Estimates, from a fitted model

# ML-estimated bandgap [eV]; ML-estimated bulk modulus [GPa]; ML-estimated Debye characteristic temperature [K]; ML-estimated volume per atom [Å³ per atom]
CuAl0.95Ga0.05S2 3.38, 97, 381, 18.48
B5Pb0.9Si0.1O7F3 5.02, 52, 415, 11.14
Pnma GeSe0.83S0.17 1.24, 37.3, 229, 22.4
MgSnP2 1.92, 63, 346, 24.7
Te0.75S0.25 0.83, 19.2, 157, 30.4
In1 Na4 S4 Tl1 2.65, 26.9, 224, 24.3
Al1 Mg2 Nb1 O6 4.61, 170, 670, 10.11
Co2 Nd1 O6 Ta1 2.26, 161, 422, 11.62